Machine-learning estimates, not calculations

Formula & Symmetry & System & Method & Remark & Result \\
\hline
wurtzite GaN & - & nearest-neighbor pair of S on the N site and a Br_N substitution & estimated HSE06 & shallow levels aren't counted & +3/+1 level, VBM-referenced 2.53 eV \\
monoclinic ZrO2 & P21/c & first-neighbour pair formed by a single N interstitial and substitutional Ta on the Zr site & estimated HSE06 & shallow levels aren't counted & ε(+5/+4) referenced to the valence band edge 0.11 eV \\
4H-SiC & - & nearest-neighbour configuration of substitutional Si on the C site and a single In atom replacing Si & estimated HSE06 & shallow levels aren't counted & 0/-1 ionization level above the VBM 1.4 eV \\
β-Si3N4 & - & germanium atom occupying a silicon site paired with lanthanum in place of one silicon atom & estimated HSE06 & shallow levels aren't counted & transition level for -1/-4 relative to the VBM 5.56 eV \\
h-BN & P63/mmc & substitutional Ge on the B sublattice paired with a B vacancy & surrogate HSE06 & shallow levels aren't counted & thermodynamic charge transition level (+1/0) from the valence band 1.1 eV \\
hafnon, HfSiO4 & - & S substituting for O paired with a Ti_Si substitution & ML-predicted HSE06 & shallow levels aren't counted & -1/-2 ionization level above the VBM 6.34 eV \\
zinc-blende GaAs & - & substitutional As on the Ga site adjacent to an extra Li atom between lattice sites & ML-estimated HSE06 & shallow levels aren't counted & +2/+1 thermodynamic level (from VBM) 0.24 eV \\
diamond-cubic Ge & Fd-3m & complex of Bi substituting for Ge and an extra, interstitial N atom & ML-HSE06 & shallow levels aren't counted & position of the +1/0 level above the VBM 0.15 eV \\
α-Al2O3 & - & complex of the Cu interstitial and an extra Cu atom between lattice sites at nearest-neighbour separation & estimated HSE06 & shallow levels aren't counted & ε(+5/+4) above the valence band maximum 0.22 eV \\
α-quartz SiO2 & P3221 & nearest-neighbour pair of one Cu atom in place of a host Si atom and one Na atom in an interstitial position & ML-predicted HSE06 & shallow levels aren't counted & transition level above valence band (+1/0) 0.65 eV \\
hexagonal GeO2 & - & Br on O's site next to Y on Ge's site & estimated HSE06 & shallow levels aren't counted & location of ε(+1/0) above the valence band edge 1.44 eV \\
zinc-blende AlAs & - & As_i defect next to a single Na atom replacing Al & surrogate HSE06 & shallow levels aren't counted & ε(-1/-2) − E_V 1.88 eV \\